1. CsAgSe (Cmcm): ML-r²SCAN+rVV10 effective mass of holes 1.03 mₑ
2. LaInO3/K0.5Na0.5NbO3 heterojunction on K0.5Ag0.5Ta0.75Sb0.25O3(001): an ML model of a dielectric-dependent hybrid+SOC (remark: this method failed a lab check) conduction band offset of K0.5Na0.5NbO3 with respect to LaInO3 -2.09 eV
3. BiCe2Se6Tl3 (P1, #1), germanium dopant on a selenium site (Ge_Se), in the growth regime where the defect forms most readily: ML-r²SCAN with HSE06 band edges (remark: further charges may be stable) formation energy for E_F in the middle of the band gap 2.18 eV
4. Lu3Si gate electrode on amorphous SiO2: ML-r2SCAN meta-GGA (remark: a learned potential made the glass; this method failed a lab check) effective metal work function 3.34 eV
5. AlCr2N3 (P4/ncc): ML-r2SCAN meta-GGA (remark: without LO-TO splitting) top zone-centre optical mode 782 cm⁻¹
6. BaSnO3/KTaO3 heterojunction on SrSn0.5Ti0.5O3(001): an ML model of a dielectric-dependent hybrid+SOC (remark: this method failed a lab check) conduction band offset of KTaO3 with respect to BaSnO3 0.46 eV
7. glassy Se0.56Pb0.3As0.14: an ML model of a learned potential ρ 5.13 g/cm3
8. Be2Se3Zn (Fdd2, #43): ML-r²SCAN, quasi-harmonic to first order mean linear thermal expansion coefficient at 300 K from r2SCAN 8.2 ppm/K
9. F6NiZn (R-3, #148): ML-r²SCAN+U and HSE06 ε(0) 6.41
10. MnRb2SnTe4 (I-42m, #121): ML-r²SCAN+rVV10 effective mass of holes 1.42 mₑ
11. AsClGeOTe2 (P-1, #2): ML-HSE06 hybrid DFT predicted band gap 1.42 eV
12. Cd12Hg12NaRb (C2, #5): ML-r2SCAN meta-GGA bare plasma frequency ω_pl 3.78 eV